# Values estimated by a neural network for known or invented materials

Within ML-HSE06 + SOC, the interface of Ga<sub>0.75</sub>Al<sub>0.25</sub>P with In<sub>0.125</sub>Al<sub>0.875</sub>As<sub>0.125</sub>P<sub>0.875</sub> on InP(001) (remark: this method failed a lab check) is found to have a conduction band lineup (In<sub>0.125</sub>Al<sub>0.875</sub>As<sub>0.125</sub>P<sub>0.875</sub> measured from Al<sub>0.25</sub>Ga<sub>0.75</sub>P) of 0.0 eV.
single-layer GaTe/Co (0001) was studied in ML-r2SCAN+rVV10 with HSE06 band edges (remark: this method failed a lab check), where its electron barrier height equals 0.6 eV.
the interface of ZnTe<sub>0.75</sub>Se<sub>0.25</sub> with MgS<sub>0.1875</sub>Se<sub>0.75</sub>Te<sub>0.0625</sub> on GaSb(110) was studied in ML-HSE06 + SOC (remark: this method failed a lab check), where its valence band lineup (ZnSe<sub>0.25</sub>Te<sub>0.75</sub> measured from MgS<sub>0.1875</sub>Se<sub>0.75</sub>Te<sub>0.0625</sub>) equals 1.3 eV.
Within ML-r2SCAN, a-Si<sub>0.57</sub>Mg<sub>0.43</sub>O<sub>x</sub>N<sub>y</sub> (N/(N+O) = 0.05) (remark: a learned potential made the glass) is found to have a ΔE<sub>f</sub> of -2.8 eV atom⁻¹.
In<sub>7</sub>Se<sub>10</sub> in R32, rhombohedral was studied in ML-r2SCAN and r2SCAN+rVV10, where its electronic contribution to the dielectric constant equals 6.4.
SnCoFeCr in F-43m, cubic was studied in ML-r2SCAN, where its rigidity modulus equals 65 GPa.
Within ML-r2SCAN+rVV10, C<sub>9</sub>H<sub>10</sub>NS<sub>12</sub>Sm in P-1, triclinic is found to have a formation energy from the elements of -0.1 eV atom⁻¹.
Within ML-r2SCAN+rVV10, the (001) surface of C6H10Ba2O12S2 in P21/m is found to have an ionization potential (IP) of 6.0 eV.
A Ni-on-Pt substitution in PtBa<sub>4</sub>S<sub>3</sub> in I4/mmm, tetragonal was studied in ML-HSE06 (remark: further charges may be stable), where its (0/1−) thermodynamic transition level above the valence band edge equals 1.9 eV.
CoSn<sub>2</sub>/Cd<sub>2</sub>SeTe (001) was studied in ML-r2SCAN, where its areal energy density of the interface equals 0.5 J/m2.
The (100) surface plane of MnNd<sub>2</sub>BaS<sub>5</sub> in I4/mcm, tetragonal was studied in ML-r2SCAN (remark: 4f levels left out), where its ionization potential (IP) equals 5.5 eV.
Within ML-r2SCAN+rVV10, the In (110)/ScAlO<sub>3</sub> (110) interface, fit 2 (remark: this method failed a lab check) is found to have a work per unit area to separate the interface into two free surfaces of 0.7 J/m2.